Task: estimate the ML-r²SCAN+rVV10 with HSE06 band edges result for cubic PtP2 (110)/tetragonal CuGaS2 (110).
Answer: valence band offset of PtP2 with respect to CuGaS2 0.16 eV

Task: estimate the ML-r²SCAN+rVV10 with HSE06 band edges result for orthorhombic CsO (011)/cubic RuS2 (100).
Answer: valence band offset of CsO with respect to RuS2 0.99 eV

Q: What does ML-r²SCAN+rVV10 with HSE06 band edges give for trigonal CaMg2Bi2 (0001)/cubic Ge (110)?
A: The valence band offset of CaMg2Bi2 with respect to Ge is 0.15 eV.

Task: estimate the ML-r²SCAN+rVV10 with HSE06 band edges result for P21/m HfSe3(001) on Pnma BaSi2O5(100).
Answer: valence band offset of HfSe3 with respect to BaSi2O5 0.56 eV

Q: What does ML-r²SCAN+rVV10 with HSE06 band edges give for P2/c ZnWO4(111) on Pnma Ca2Ge(100)?
A: The valence band offset of ZnWO4 with respect to Ca2Ge is -4.03 eV.

Q: What does ML-r²SCAN+rVV10 with HSE06 band edges give for orthorhombic Na2PtO2 (011)/cubic GaAs (100), coincidence cell 2?
A: The valence band offset of Na2PtO2 with respect to GaAs is -0.96 eV.

Q: What does ML-r²SCAN+rVV10 with HSE06 band edges give for trigonal MgCl2 (0001)/trigonal B2O3 (01-11)?
A: The valence band offset of MgCl2 with respect to B2O3 is 0.64 eV.

Q: What does ML-r²SCAN+rVV10 with HSE06 band edges give for Fm-3m Rb2PbCl6(110) on Cc Cu2SnS3(010), fit 2?
A: The valence band offset of Rb2PbCl6 with respect to Cu2SnS3 is -1.74 eV.

Task: estimate the ML-r²SCAN+rVV10 with HSE06 band edges result for tetragonal Ba2PbO4 (001)/cubic GaN (110).
Answer: valence band offset of Ba2PbO4 with respect to GaN -1.30 eV

Task: estimate the ML-r²SCAN+rVV10 with HSE06 band edges result for tetragonal AgAlS2 (110)/trigonal SiO2 (01-11).
Answer: valence band offset of AgAlS2 with respect to SiO2 2.87 eV

Task: estimate the ML-r²SCAN+rVV10 with HSE06 band edges result for tetragonal SnO (001)/cubic PbF2 (110).
Answer: valence band offset of SnO with respect to PbF2 2.84 eV

Q: What does ML-r²SCAN+rVV10 with HSE06 band edges give for rhombohedral RhF3 (10-14)/cubic BaZrO3 (100)?
A: The valence band offset of RhF3 with respect to BaZrO3 is -0.20 eV.

Task: estimate the ML-r²SCAN+rVV10 with HSE06 band edges result for rhombohedral BaTiO3 (11-20)/rhombohedral CuInO2 (01-12).
Answer: valence band offset of BaTiO3 with respect to CuInO2 -2.20 eV

Task: estimate the ML-r²SCAN+rVV10 with HSE06 band edges result for Pnnm InS(100) on Fm-3m Mg2Ge(110).
Answer: valence band offset of InS with respect to Mg2Ge -1.87 eV

Q: What does ML-r²SCAN+rVV10 with HSE06 band edges give for I4/mmm Dy2O2Te(102) on I4/mmm OsAl2(001) (remark: 4f levels left out)?
A: The valence band offset of Dy2O2Te with respect to OsAl2 is -0.80 eV.

Task: estimate the ML-r²SCAN+rVV10 with HSE06 band edges result for orthorhombic PbBr2 (100)/cubic SrSe (100).
Answer: valence band offset of PbBr2 with respect to SrSe -1.46 eV

Task: estimate the ML-r²SCAN+rVV10 with HSE06 band edges result for monoclinic HfZrO4 (001) [ferroelectric hafnia (100)]/tetragonal PbTiO3 (100).
Answer: valence band offset of HfZrO4 with respect to PbTiO3 -1.35 eV

Q: What does ML-r²SCAN+rVV10 with HSE06 band edges give for hexagonal GaN (10-10)/tetragonal LaSF (001)?
A: The valence band offset of GaN with respect to LaSF is 0.25 eV.

Q: What does ML-r²SCAN+rVV10 with HSE06 band edges give for F-43m GaAs(110) on P-4m2 AlInP2(001) [zincblende (100)]?
A: The valence band offset of GaAs with respect to AlInP2 is 0.54 eV.

Task: estimate the ML-r²SCAN+rVV10 with HSE06 band edges result for monoclinic Zn3Mo2O9 (101)/tetragonal CuInSe2 (110).
Answer: valence band offset of Zn3Mo2O9 with respect to CuInSe2 -2.36 eV

Q: What does ML-r²SCAN+rVV10 with HSE06 band edges give for cubic CdTe (100)/orthorhombic In4Te3 (010)?
A: The valence band offset of CdTe with respect to In4Te3 is -0.66 eV.

Q: What does ML-r²SCAN+rVV10 with HSE06 band edges give for Fm-3m CaF2(111) on F-43m SiC(110)?
A: The valence band offset of CaF2 with respect to SiC is -5.13 eV.

Q: What does ML-r²SCAN+rVV10 with HSE06 band edges give for Pnma Ca2SiO4(100) on Imm2 SrSi6N8(100)?
A: The valence band offset of Ca2SiO4 with respect to SrSi6N8 is -1.33 eV.

Task: estimate the ML-r²SCAN+rVV10 with HSE06 band edges result for orthorhombic SrHfO3 (010)/orthorhombic GeS (001).
Answer: valence band offset of SrHfO3 with respect to GeS -2.36 eV